Estimates from a network trained on simulations for real and hypothetical materials.

ML-HSE06 run on C2H5N3O (Pca21) finished: predicted energy band gap = 6.08 eV